Estimates from a network trained on simulations for materials that may not exist

| compound | space group | theory | estimated energy gap [eV] |
|---|---|---|---|
| ScSi5 | P3 | ML-r2SCAN | 0.00 |